Compound	Functional	Remark	Young's modulus [GPa]
amorphous In32Al26Sn22Mo20 oxide	ML-r²SCAN+rVV10	a learned potential made the glass	106
amorphous Co77Hf14W9	ML-r2SCAN meta-GGA	a learned potential made the glass; the modulus is about 15% above a fully relaxed glass's	157
amorphous B60H40 at 1.783 g/cm³	ML-r²SCAN+rVV10	a learned potential made the glass	151
amorphous Ag19Te81	ML-r²SCAN+rVV10	a learned potential made the glass	27.8
amorphous Si79B21 oxynitride with 50% N	ML-r²SCAN+rVV10	a learned potential made the glass	141
amorphous Al48Ca42Si10 oxide	ML-r²SCAN+rVV10	a learned potential made the glass	91
amorphous Nb64Ta36 oxide	ML-r²SCAN+rVV10	a learned potential made the glass	72
Se-Sb-S-Ge glass (23 at.% Sb, 10 at.% S and 8 at.% Ge, balance Se)	ML-r²SCAN+rVV10	a learned potential made the glass	17.5
Se-Ga-Ge glass (25 at.% Ga and 4 at.% Ge, balance Se)	ML-r²SCAN+rVV10	a learned potential made the glass	22.7
amorphous Si64Ti36 oxynitride with 26% N	ML-r²SCAN+rVV10	a learned potential made the glass	110
HfAlON glass (24.6 at.% Hf, 17.8 at.% Al, 20.7 at.% O and 36.8 at.% N)	ML-r²SCAN+rVV10	a learned potential made the glass	174
amorphous Sn50Zn17Al17Ga16 oxide	ML-r²SCAN+rVV10	a learned potential made the glass	129